ML estimates for known or invented materials (not calculations).

Ga7Rb8RuF48 [P-1, #2] was studied in ML-HSE06, where its predicted band gap equals 2.54 eV.
C22H36N2O8S2 [P-1] was studied in ML-HSE06, where its predicted band gap equals 4.35 eV.
Within ML-HSE06, triclinic Ti$_5$H$_{16}$C$_5$O$_3$ [P$\bar{1}$] is found to have a predicted band gap of 1.74 eV.
Within ML-HSE06, tetragonal Ra$_2$As$_3$Li [I4$_1$md] is found to have a predicted band gap of 0.73 eV.
Within ML-HSE06, monoclinic C$_4$H$_6$O$_6$ [P2$_1$] is found to have a predicted band gap of 6.33 eV.
cubic Bi$_{12}$NbO$_{20}$ [I23] was studied in ML-HSE06 with spin-orbit coupling, where its predicted band gap equals 0.07 eV.
Within ML-HSE06, triclinic H$_{11}$BrN$_{10}$O [P$\bar{1}$] is found to have a predicted band gap of 5.13 eV.
Within ML-HSE06, monoclinic SiH$_6$Rb$_8$O$_5$ [P2$_1$/m] is found to have a predicted band gap of 3.91 eV.
monoclinic SrMg$_4$Ge$_4$Pb$_7$Se$_{16}$ [Pm] was studied in ML-HSE06, where its predicted band gap equals 0.98 eV.
Within ML-G0W0 with spin-orbit coupling, monoclinic ordered CdSe$_{0.2}$Te$_{0.8}$ [P2$_1$] is found to have a predicted band gap of 1.50 eV.
Within ML-HSE06, triclinic BaRh$_2$(As$_2$O$_7$)$_2$ [P$\bar{1}$] is found to have a predicted band gap of 3.42 eV.
orthorhombic Ga$_2$SiLi [Pmma] was studied in ML-HSE06+D3, where its predicted band gap equals 0.00 eV.
orthorhombic Pb$_2$In$_2$Si$_2$O$_9$ [Pna2$_1$] was studied in ML-HSE06, where its predicted band gap equals 4.36 eV.
Within ML-GW (G₀W₀@r2SCAN), orthorhombic KSnNbO$_5$ [Pna2$_1$] is found to have a predicted band gap of 5.24 eV.
Within ML-HSE06, orthorhombic Pu$_5$BiLa$_4$ [Immm] is found to have a predicted band gap of 0.00 eV.
monoclinic Zn$_4$Si$_2$O$_7$(NH$_2$)(OH) [Cm] was studied in ML-HSE06, where its predicted band gap equals 4.80 eV.
Within ML-HSE06, La5Sc3PtAu6 [P4/mmm] is found to have a predicted band gap of 0.00 eV.
CaScAsO [Pmma] was studied in ML-HSE06, where its predicted band gap equals 0.60 eV.
cubic Ca$_4$As$_2$S [Fd$\bar{3}$m] was studied in ML-HSE06, where its predicted band gap equals 2.05 eV.
Within ML-HSE06, rhombohedral CsCa$_3$LaIr$_2$O$_{11}$ [R3m] is found to have a predicted band gap of 1.74 eV.
Within ML-HSE06, Ag3Ta7O19 [P63/m] is found to have a predicted band gap of 3.46 eV.
Within ML-HSE06, KY2CuSe4 [Cmcm] is found to have a predicted band gap of 1.68 eV.
rhombohedral PbW$_6$O$_{12}$ [R$\bar{3}$] was studied in ML-HSE06, where its predicted band gap equals 2.08 eV.
orthorhombic CaYNiPtSb$_2$ [I2$_1$2$_1$2$_1$] was studied in ML-G0W0 with spin-orbit coupling, where its predicted band gap equals 0.53 eV.